# Neural-network predictions for known or invented materials (not calculations)

[ML-r²SCAN+rVV10 with HSE06 band edges] tetragonal BaO₂(001) on a zircon-type HfSiO₄(100) substrate: valence band step from the substrate to the film = 2.32 eV
[ML-r²SCAN+rVV10] orthorhombic ordered ThS₁.₅Se₀.₅ [Fmm2] (remark: without LO-TO splitting): top zone-centre optical mode = 315 cm⁻¹
[ML-r2SCAN meta-GGA] orthorhombic FeSc₃ [Cmcm]: ħω_p = 1.78 eV
[ML-r2SCAN meta-GGA] a-SiO₂-Sc₂O₃-SrO (molar ratio 55.6:23.5:21) (remark: a learned potential made the glass): formation energy E_f = -3.30 eV atom⁻¹